Machine-learning estimates, not calculations

surrogate r2SCAN gives Ta hopping via vacancies in SiC in P63mc (4H, on Si's site, paired with a vacancy of Si, charge +2) a migration barrier of 5.35 eV.
ML-predicted r2SCAN predicts that Co atom at an interstitial site in charge state +2 in ZrO2 (tetragonal) has a migration barrier of 2.22 eV.